Estimates for ideal, clean interfaces

At the ML-predicted r2SCAN+rVV10 level, Cmcm ScSi(111) on Pm-3m Cu3Au(100) shows a work of separation of 3.01 J/m².

According to ML-predicted r2SCAN+rVV10, hafnium(0001) bonded to ruthenium diboride-structured ruthenium diboride (110) (remark: this method has passed no lab check, and failed one on pairs that react) has a work of separation of 5.38 J/m².

According to ML-predicted r2SCAN+rVV10, barium(110) bonded to anti-anatase-structured dimolybdenum nitride (100) (remark: this method has passed no lab check, and failed one on pairs that react) has a work of separation of 1.69 J/m².

At the ML-predicted r2SCAN+rVV10 level, a monoclinic Ir4Si5(10-1)/hexagonal hafnium diboride (0001) stack shows a work of separation of 4.65 J/m².

According to ML-predicted r2SCAN+rVV10, Pm-3m Ti3AlC(110) on R-3 Ba2BiSbO6(0001) (remark: this method failed a lab check: work of separation) has a work of separation of 3.06 J/m².

According to ML-predicted r2SCAN+rVV10, a hexagonal Sc5Ge3(0001)/cubic aluminum phosphide (111)B stack (remark: this method failed a lab check: work of separation) has a work of separation of 2.44 J/m².

According to ML-predicted r2SCAN+rVV10, a β′-TaRu(110)/orthorhombic BaAu2P4(001) stack (remark: this method failed a lab check: work of separation) has a work of separation of 3.39 J/m².

At the ML-predicted r2SCAN+rVV10 level, C2/m Ta2Te3(20-1) on Pnma ZrGe(001) shows a work of separation of 0.8 J/m².

According to ML-predicted r2SCAN+rVV10, a cubic MgAu(110)/cubic YIr2(110) stack has a work of separation of 2.85 J/m².

At the ML-predicted r2SCAN+rVV10 level, a C40 niobium digermanide (10-10)/fcc copper(111) stack shows a work of separation of 2.57 J/m².

At the ML-predicted r2SCAN+rVV10 level, Fm-3m GeTe(100) on I-42d AgGaS2(101) shows a work of separation of 0.57 J/m².

At the ML-predicted r2SCAN+rVV10 level, I4/mmm Sr2ZnN2(001) on R-3m NaHF2(11-20) shows a work of separation of 0.51 J/m².

At the ML-predicted r2SCAN+rVV10 level, an orthorhombic Pd3B(110)/cubic indium antimonide (110) stack (remark: this method failed a lab check: work of separation) shows a work of separation of 2 J/m².

According to ML-predicted r2SCAN+rVV10, a cubic barium zirconate (110)/half-Heusler VFeSb(110) stack has a work of separation of 2.13 J/m².

According to ML-predicted r2SCAN+rVV10, a stannite Cu2CdGeTe4(001)/tetragonal AlInAs2(001) [zincblende (100)] stack has a work of separation of 1.02 J/m².

According to ML-predicted r2SCAN+rVV10, a C15 YRh2(110)/cubic Pd16S7(110) stack has a work of separation of 3.47 J/m².

At the ML-predicted r2SCAN+rVV10 level, an orthorhombic platinum digermanide (010)/fcc aluminum(111) stack shows a work of separation of 1.93 J/m².

According to ML-predicted r2SCAN+rVV10, P-3c1 Mg4Nb2O9(0001) on Pnma BaCO3(100) has a work of separation of 0.95 J/m².

At the ML-predicted r2SCAN+rVV10 level, platinum(111) bonded to Al-terminated 211 MAX-structured Ta2AlC(0001) (remark: this method has passed no lab check, and failed one on pairs that react) shows a work of separation of 5.08 J/m².

At the ML-predicted r2SCAN+rVV10 level, Pnma PdGe(011) on Fm-3m ThP(100) shows a work of separation of 1.56 J/m².

According to ML-predicted r2SCAN+rVV10, an orthorhombic scandium digermanide (021)/tetragonal titanium aluminide (101) stack has a work of separation of 2.85 J/m².

At the ML-predicted r2SCAN+rVV10 level, a hcp osmium(0001)/cubic yttrium antimonide (100) stack shows a work of separation of 2.54 J/m².

According to ML-predicted r2SCAN+rVV10, a NaTl-type LiGa(100)/hexagonal Y5Ge3(10-10) stack has a work of separation of 1.8 J/m².

According to ML-predicted r2SCAN+rVV10, a tetragonal Nb4N5(100)/orthorhombic zirconium monosilicide (010) stack has a work of separation of 1.97 J/m².